Rough figures, taken from calculations and perturbed at random

Within approximate HSE06, Al in place of one Hf atom in monoclinic HfO2 (P21/c) (remark: the host may rearrange around Al_Hf(+1)) is found to have a +1/0 thermodynamic level (from VBM) of 0.31 eV.